Machine-learning estimates, not calculations

* cubic ScAl3(110)/orthorhombic Cr3C2(101): ML-estimated r2SCAN+rVV10 work of separation 4.07 J/m²